Wherever a method is named below, the value is a machine-learned estimate of what it would give, not a calculation or measurement. Some random noise has been added.

The ML-estimated HSE06 number for the pair binding strength (energy by which the neutral pair lies below its separate neutral constituents) of interstitial Nb paired with Cl substituting for S at nearest-neighbour distance in bulk 2H-MoS2 is 0.2 eV.
Based on ML-estimated r2SCAN, the relaxed work of separation (cost per unit area of detaching the film, with the impurity on the more favourable face) for the CuPd(110)/delafossite-type PtCoO2(01-12) boundary decorated with 5.8 atoms of P per square nanometre (remark: not checked against measurements) is estimated at about 1.3 J/m2.
The ML-estimated r2SCAN relaxed separation work (lower of the values for leaving the impurity on the film or on the substrate) for Cu(001) on litharge-type SnO(001) with 13.9 H atoms per square nanometre between them (remark: not checked against measurements) is 0.2 J/m².
Entry for an extra Nb atom on the monolayer immediately neighbouring an extra Li atom on the monolayer in monolayer MoS2: ML-estimated HSE06 binding energy (drop in energy from two distant neutral defects to one neutral pair) = 1.6 eV.
For the neutral-state binding energy for a single Al atom replacing Si in the first coordination shell of a substitutional Ag atom in Si (Fd-3m), the ML-estimated HSE06 value is about 0.5 eV.
ML-estimated HSE06 predicts the binding energy (neutral pair relative to its separate neutral parts, positive if bound) for a complex of Zr on the Y sublattice and an interstitial Nb atom at nearest-neighbour separation in Y2O3 to be 0.32 eV.
ML-estimated r2SCAN interface segregation energy (referenced to the dopant inside the semiconductor, negative if the best interface site attracts it) for Ge occupying one Si site at the plane of contact between amorphous ErLaO3 and Si(001) (remark: an idealized interface; a learned potential made the glass): -0.4 eV.
This section concerns an interstitial vanadium atom directly beside S on a host lattice site in silicon, whose binding energy (separated minus paired, all defects neutral) in ML-estimated HSE06 is 1.32 eV.
Density functional theory with ML-estimated HSE06 puts the neutral-state binding energy for the 1NN complex of S at an interstitial site with the Zn-on-Si substitution in SiGe (F-43m) at about 1.1 eV.
If you need the binding energy for one vanadium atom in place of a host Si atom and one Ni atom in an interstitial position side by side in SiGe (F-43m) (remark: all defects neutral), ML-estimated HSE06 gives about 1.0 eV.
For the Cu(111)/zircon-type HfSiO4(101) interface with 6.9 atoms of C per square nanometre (remark: this method failed a lab check: a work of adhesion's change between two substrates), we find the ML-estimated r2SCAN+rVV10 relaxed interfacial work of separation to be about 0.74 J/m².
ML-estimated r2SCAN+rVV10 predicts the work of adhesion (energy per area to part the interface into relaxed surfaces, leaving the impurity where the energy is lower) for the Au(001)/rock salt-type NaCl(110) interface after the addition of 8.4e14 Cl atoms per square centimetre (remark: this method failed a lab check: a work of adhesion's change between two substrates) to be about 0.5 J/m².
The value we adopt for the ML-estimated r2SCAN+rVV10 relaxed work of adhesion of a layer of In(101) on a substrate of rock salt-type LiF(001) with a sheet density of 5.4e14 N atoms per cm² sandwiched between them (remark: this method failed a lab check: a work of adhesion's change between two substrates) is 0.38 J/m².
For the Ni(111)/baddeleyite-type ZrO2(001) interface after the addition of 8.7 atoms/nm² of H (remark: not checked against measurements), the impurity-modified work of separation at the ML-estimated r2SCAN level of theory is 0.42 J/m².
[ML-estimated HSE06] The neutral binding energy (referenced to the two isolated neutral defects, positive if pairing is favoured) for the 1NN complex of an extra Zn atom between lattice sites with Au on the Y sublattice in bixbyite Y2O3 is about 6.15 eV.
